Task: estimate the ML-r2SCAN result for Co2CaPd2O8 (cobalt calcium palladium oxide) (#12) (300 K).
Answer: κ_lat without phonon-isotope scattering 27.0 W m-1 K-1

Task: estimate the ML-r²SCAN+rVV10 with HSE06 band edges result for trigonal AgScSe2(10-12)/trigonal Ge2As2Te5(0001).
Answer: Ev(AgScSe2) - Ev(Ge2As2Te5) -0.14 eV

Q: What does ML-r2SCAN give for the Sc-Bi-Ga compound Sc3BiGa5 (#189)?
A: The formation energy from the elements is -0.52 eV per atom.

Task: estimate the ML-r2SCAN result for the Y-Zr-Co compound Y2Zr5Co3 (#36).
Answer: formation energy from the elements -0.07 eV per atom